Estimates only: a machine-learned model predicted what each named method would give, and no value below is a calculation or measurement. Some random noise has been added.

In ML-predicted HSE06, the Eb (isolated defects minus complex) for neutral defects associated with Ru on Ce's site next to interstitial B in ceria (CeO2) (Fm-3m) is 2.4 eV.
In ML-predicted r2SCAN, the interfacial segregation energy associated with the Sb-on-Si substitution at the Nb₃Ga₂/SiGe(110) interface (remark: an idealized interface) is -1.2 eV.
The short answer is that the ML-predicted r2SCAN+rVV10 relaxed separation energy per unit area for Pd(111) on ζ-Fe2N-structured Mo₂C(101) with H at a coverage of 0.79 ML where the two meet (remark: this method has passed no lab check, and failed one on pairs that react) is 2.6 J m⁻².
At the ML-predicted r2SCAN level, the interfacial dopant segregation energy for Zn at an interstitial site located at the Ge(111)/MoAl₅ boundary (remark: an idealized interface) is -2.1 eV.
The ML-predicted r2SCAN dopant segregation energy (positive if the dopant prefers the semiconductor interior to every interface site) for the Hf/Ge(110) interface with an extra N atom between lattice sites (remark: an idealized interface) is -2.82 eV.
As for Se occupying one Si site at an interface site in the Pt₃In/Si(110) stack (remark: an idealized interface), the bulk-to-interface segregation energy with ML-predicted r2SCAN comes out at -2.1 eV.
ML-predicted HSE06 neutral-interstitial binding energy for the Sc_i defect held at the N4V cluster in diamond cubic Si (Fd-3m): about 1.3 eV.
Going by ML-predicted HSE06, the pairing energy for neutral pair from neutral constituents (isolated defects minus complex) for Ti on Ge's site next to interstitial Au in rutile GeO2 (P42/mnm) should be 0.8 eV.
For an interface holding 3.1e14 Cl atoms per square centimetre between Sn(100) and rhombohedral trifluoride-structured AlF₃(011̄2) (remark: this method failed a lab check: a work of adhesion's change between two substrates), the work of separation expected from ML-predicted r2SCAN+rVV10 is 0.62 J m⁻².
For one F atom in an interstitial position at an interface site in the YRh/Si(111) stack (remark: an idealized interface), the ML-predicted r2SCAN dopant segregation energy is about -1.0 eV.
In the ML-predicted r2SCAN+rVV10 description of X1 oxyorthosilicate-structured La₂SiO₅(1̄01) covered first with O at a coverage of 0.52 ML and then with W(110) (remark: this method failed a lab check: a work of adhesion's change between two substrates), the relaxed film-substrate work of separation is 1.3 J m⁻².
The table lists the ML-predicted r2SCAN+rVV10 relaxed work of separation for an interface holding 6.7e14 atoms/cm² of B between CuZn(110) and N-terminated TaN(0001) (tungsten carbide type) (remark: this method has passed no lab check, and failed one on pairs that react) as 1.45 J m⁻².
ML-predicted r2SCAN relaxed work of separation (cost per unit area of detaching the film, with the impurity on the more favourable face) for V(110) deposited over 10.3 atoms/nm² of Ti on V-terminated cubic perovskite-structured SrVO₃(001) (remark: not checked against measurements): 3.9 J m⁻².
For a system consisting of substitutional Sn on the Ge site where Zr₀.₈Sc₀.₂O₁.₉ meets Ge(100) (remark: an idealized interface; a learned potential made the glass), the ML-predicted r2SCAN interface segregation energy is -0.13 eV.
The ML-predicted HSE06 prediction for the binding energy of the complex (neutral defects, energy released on pairing) of the Br–Au complex (Br_{O}–Au_{i}) in corundum (Al2O3) is 3.1 eV.
[ML-predicted r2SCAN+rVV10] The relaxed separation energy per unit area for the CoAl(110)-on-B-terminated aluminium diboride-structured ScB₂(0001) interface carrying F at an areal density of 10.5 nm^-2 (remark: this method has passed no lab check, and failed one on pairs that react) is about 0.3 J m⁻².
ML-predicted HSE06 | a vacancy of Si next to interstitial Ni in zinc-blende SiGe (F-43m, an ordered alloy) | binding energy E_b (energy released on pairing) for neutral defects | 2.96 eV
Based on ML-predicted r2SCAN, the interfacial work of separation for Nb(110)/CrB-structured NbB(111) with 8.9e14 atoms/cm² of O between film and substrate (remark: not checked against measurements) is estimated at 1.7 J m⁻².
